InP₀.₆₈₇₅As₀.₃₁₂₅/InP heterojunction, coherently strained to (110)-oriented AlP₀.₅Sb₀.₅ by ML-HSE06 + spin-orbit coupling (remark: this method failed a lab check) => VBO (InAs₀.₃₁₂₅P₀.₆₈₇₅ relative to InP) 0.24 eV
Ga₀.₂₅Al₀.₇₅Sb/AlSb heterojunction, coherently strained to (110)-oriented InSb by ML-HSE06 + spin-orbit coupling (remark: this method failed a lab check) => VBO (Al₀.₇₅Ga₀.₂₅Sb relative to AlSb) 0.11 eV
Al0.3125Ga0.6875P/In0.1875Al0.8125P on GaAs(001) by ML-HSE06 + spin-orbit coupling (remark: this method failed a lab check) => VBO (Al₀.₃₁₂₅Ga₀.₆₈₇₅P relative to In₀.₁₈₇₅Al₀.₈₁₂₅P) 0.37 eV
Ga₀.₅In₀.₅As/In₀.₁₈₇₅Ga₀.₈₁₂₅As₀.₉₃₇₅Sb₀.₀₆₂₅ heterojunction, coherently strained to (001)-oriented In₀.₆₂₅Al₀.₃₇₅As by ML-HSE06 + spin-orbit coupling (remark: this method failed a lab check) => VBO (In₀.₅Ga₀.₅As relative to In₀.₁₈₇₅Ga₀.₈₁₂₅As₀.₉₃₇₅Sb₀.₀₆₂₅) -0.17 eV
In₀.₈₇₅Ga₀.₁₂₅As₀.₈₁₂₅Sb₀.₁₈₇₅/CdS₀.₂₅Se₀.₆₂₅Te₀.₁₂₅ heterojunction, coherently strained to (001)-oriented MgSe by ML-HSE06 + spin-orbit coupling (remark: this method failed a lab check) => VBO (In₀.₈₇₅Ga₀.₁₂₅As₀.₈₁₂₅Sb₀.₁₈₇₅ relative to CdS₀.₂₅Se₀.₆₂₅Te₀.₁₂₅) 0.95 eV
Al₀.₈₁₂₅Ga₀.₁₈₇₅As₀.₇₅P₀.₂₅/AlP heterojunction, coherently strained to (110)-oriented GaP by ML-HSE06 + spin-orbit coupling (remark: this method failed a lab check) => VBO (Al₀.₈₁₂₅Ga₀.₁₈₇₅As₀.₇₅P₀.₂₅ relative to AlP) 0.74 eV
Ga₀.₆₂₅In₀.₃₇₅As/Hg₀.₁₂₅Cd₀.₈₇₅S₀.₄₃₇₅Se₀.₅₆₂₅ heterojunction, coherently strained to (001)-oriented InP by ML-HSE06 + spin-orbit coupling (remark: this method failed a lab check) => VBO (In₀.₃₇₅Ga₀.₆₂₅As relative to Hg₀.₁₂₅Cd₀.₈₇₅S₀.₄₃₇₅Se₀.₅₆₂₅) 0.87 eV
Al0.625Ga0.375As/Al0.625Ga0.375As0.625Sb0.375 on GaAs(001) by ML-HSE06 + spin-orbit coupling (remark: this method failed a lab check) => VBO (Al₀.₆₂₅Ga₀.₃₇₅As relative to Al₀.₆₂₅Ga₀.₃₇₅As₀.₆₂₅Sb₀.₃₇₅) -0.65 eV